Read every value below as a machine-learned estimate of what the stated method would give, not as a calculation or measurement. Some random noise has been added.

In the ML-predicted HSE06 hybrid DFT description of the (Bᵢ–Bi_O) defect complex in zircon-type hafnium orthosilicate, the binding energy (neutral pair from neutral constituents, positive if bound) is 3.3 eV.
Based on ML-predicted r2SCAN meta-GGA, the segregation energy (best interface site versus semiconductor bulk, negative values favour pile-up) for one Au atom in an interstitial position at the plane of contact between amorphous Si0.9Ge0.1O2 and Si(001) (remark: an idealized interface; a learned potential made the glass) is estimated at -1.5 eV.
If ML-predicted HSE06 hybrid DFT is used for Hf on Sn's site next to Pt on Sn's site in rutile SnO2 (P42/mnm), the resulting binding energy (positive if they attract) (between neutral defects) is -0.07 eV.
At the ML-predicted HSE06 hybrid DFT level, the binding energy (positive if they attract) (between neutral defects) for the complex formed by substitutional vanadium and substitutional vanadium in α-germanium is about 1.28 eV.
Based on ML-predicted r2SCAN meta-GGA, the segregation energy (negative when the best interface site is more stable than a site inside the semiconductor) for B at an interstitial site where Nb3Ge (A15) meets Si(001) (remark: an idealized interface) is estimated at -3.6 eV.
Turning to Tl(0001)/CoSi(001) with Si at 0.78 monolayer coverage between film and substrate (remark: not checked against measurements), the ML-predicted r2SCAN meta-GGA relaxed separation work amounts to 0.94 J/m².
Based on ML-predicted HSE06 hybrid DFT, the total association energy (energy released when the vacancy and all dopants come together, all species neutral) for the vacancy-dopant cluster Be2CV in diamond cubic Si (Fd3̄m, cubic) is estimated at 3.67 eV.
Checked the ML-predicted r2SCAN meta-GGA dopant segregation energy for one Ge atom in place of a host Si atom at the Si(111) face beneath a layer of Cr3Ga (relaxed from COD 1524415) (remark: an idealized interface) and got about 0.0 eV.
Our ML-predicted HSE06 hybrid DFT estimate of the Eb (> 0 is attractive) for neutral defects for the P-Hf pair (P_Si–Hf_i) in zinc blende Si0.5Ge0.5 (F-43m, ordered alloy) is 0.93 eV.
For the work of separation (relaxed separated slabs minus the joined interface, per unit area, with the impurity on its preferred side) for an interface holding H impurities at 1.1e15 cm⁻² between Zn(0001) and LiGaO2(100) (remark: this method failed a lab check: a work of adhesion's change between two substrates), the ML-predicted r2SCAN+rVV10 value is about 0.3 J/m².
For an interface between MgIn (relaxed from COD 1538230) and Si(001) containing a single Na interstitial (remark: an idealized interface), the ML-predicted r2SCAN meta-GGA best-site segregation energy (interface minus semiconductor interior) is -1.5 eV.
The relaxed separation work for W(110) deposited over C at a coverage of 1/4 ML on LaAlO3(10-14) (remark: not checked against measurements), according to ML-predicted r2SCAN meta-GGA, is about 1.65 J/m².
System: Ta on Zn's site next to interstitial Co in zinc-blende ZnSe (F-43m); functional: ML-predicted HSE06 hybrid DFT; binding energy E_b (> 0 is attractive) for neutral defects: 2.6 eV.
The entry for a pair made of a Pt atom occupying a Si lattice site and the Pt interstitial in ZrSiO4 (zirconium orthosilicate) (No. 141) records the ML-predicted HSE06 hybrid DFT complex binding energy (neutral pair from neutral constituents, positive means attraction) as 5.4 eV.
